# Machine-learning estimates for known or invented materials (not simulated directly)

Calculations on LaZn on amorphous HfO2 with 4.5 O/nm² between them with ML-r2SCAN (remark: a learned potential made the glass; this method failed a lab check) yield an effective gate work function φ$_{m}$,eff of 3.43 eV.
With ML-r2SCAN, we obtain for a (103)-oriented Sc$_{2}$TiN$_{3}$ surface (P4/nmm) an electron work function of 2.45 eV.
Calculations on a neutral W vacancy in W$_{5}$Si$_{3}$ (pentatungsten trisilicide) (I4/mcm) (W-rich) with ML-r2SCAN yield an energy of formation of 0.55 eV.
With ML-r²SCAN+rVV10 with HSE06 band edges, we obtain for As on P's site in FeSi2P4 (Cm) (remark: further charges may be stable) an ε(0/1−) − E$_{v}$ of 1.49 eV.
With ML-HSE06, we obtain for C$_{12}$H$_{10}$Mn$_{2}$N$_{4}$O$_{10}$ (P2$_{1}$/c) an estimated energy gap of 2.91 eV.
Calculations on Sr$_{2}$Y$_{2}$Ag (P$\bar{4}$2c) with ML-r2SCAN yield an estimated energy gap of 0.00 eV.
Calculations on Ba7Sr3ZrCu8 (Immm) with ML-r2SCAN yield a bulk modulus B of 19.8 GPa.
Calculations on As$_{2}$Se$_{3}$ (010) [P2$_{1}$/c]/SnF$_{3}$ (100) [Fm$\bar{3}$m] with ML-r²SCAN+rVV10 (remark: this method failed a lab check) yield an interfacial work of separation of 0.20 J m⁻².